A fitted model's guesses for materials that may not exist

Calculations on amorphous Hf0.51Zr0.49OxNy (N/(N+O) = 0.81) with ML-r²SCAN with HSE06's shift (remark: a learned potential made the glass; this method failed a lab check) yield an estimated Tauc bandgap E_g of 2.7 eV. Calculations on orthorhombic ZnRhPd3(001) surface [#62] with ML-RPBE yield an E_ads(S) from RPBE of -1.3 eV. With ML-r²SCAN+rVV10, we obtain for rhombohedral Zn4As2Te [#160] an enthalpy of formation of -0.2 eV/atom. With ML-r²SCAN+rVV10, we obtain for the YAgP2Se6 bilayer (remark: this method failed a lab check) a work of adhesion of 0.25 J/m^2.